Estimates from a network trained on simulations for real and hypothetical materials (not calculations)

Calculations on BaV9P2Pd2O26 (P-1) with ML-DFT-HSE06 yield an ε_inf of 4.75.

Calculations on TlRhF6 (R-3) with ML-DFT-HSE06 yield an ε_inf of 3.17.

With ML-DFT-r2SCAN, we obtain for Zr8O15 (Pmm2) a r2SCAN high-frequency relative permittivity of 6.38.

With ML-DFT-r2SCAN, we obtain for K2GeO3 (Cmc21) an ε_inf of 2.62.

Calculations on Ba2SrTi3O9 (P-1) with ML-B3LYP yield an ε_inf of 4.19.

With ML-DFT-HSE06, we obtain for InS2 (P21/c) an ε_inf of 6.33.

With ML-r2SCANh, we obtain for Zn2I5O (P3221) an ε_inf of 4.37.

With ML-r2SCAN+U, we obtain for monoclinic Y2MoO6 an ε_inf of 4.42.

With ML-DFT-HSE06, we obtain for CaB2TeO6 (P32) an ε_inf of 3.38.

With ML-r2SCANh, we obtain for ZrMg(BO3)2 (R-3) an ε_inf of 3.27.

With ML-DFT-HSE06, we obtain for HTi6Sb3O20 (C2) an ε_inf of 4.66.

Calculations on CaSn3Te4 (Cmmm) with ML-DFT-r2SCAN yield a r2SCAN high-frequency relative permittivity of 25.1.